{"compound": "ZnBGaO4", "space_group": "P4122", "method": "ML-r2SCAN, quasi-harmonic to first order", "r2SCAN-calculated average linear thermal expansivity at T = 300 K [10⁻⁶/K]": 6}
{"compound": "Cr2 Mo3 O12", "space_group": "C2/c", "system": "(010) surface", "method": "ML-DFT (r2SCAN)", "E_vac − E_VBM [eV]": 7.2}
{"compound": "Pnnm CaBr2(100) on Pnnm OsAs2(010)", "method": "ML-r2SCAN+rVV10 with HSE06 band edges", "valence-band offset (CaBr₂ minus OsAs₂) [eV]": -1.9}
{"compound": "Al1 O9 V3", "space_group": "C2/c", "system": "Si_{Al}", "method": "ML-hybrid DFT (HSE06)", "remark": "further charges may be stable", "(+/0) CTL above the VBM [eV]": 3.0}